ML estimates for real and hypothetical materials

| formula | symmetry | method | remark | result |
|---|---|---|---|---|
| β-Al0.25In0.5Ga1.25O3/β-(AlxIn1−x)2O3 (x = 0.75) heterostructure (substrate: β-Al2O3(−201)) | - | an ML model of a dielectric-dependent hybrid + spin-orbit coupling | this method failed a lab check | conduction band offset ΔEc (positive if lower in β-Al0.25In0.5Ga1.25O3) 1.1 eV |
| WSi2N4 monolayer in contact with Sn (101) | - | ML-r2SCAN+rVV10 with HSE06 band edges | this method failed a lab check | electron Schottky barrier 1.1 eV |
| rhombohedral NiCr7O12 | R3c, rhombohedral | ML-r2SCAN+U | - | incompressibility 223 GPa |
| ZrTi2Ge2Te8 | Pna21 | ML-DFT (r2SCAN) | - | incompressibility 21 GPa |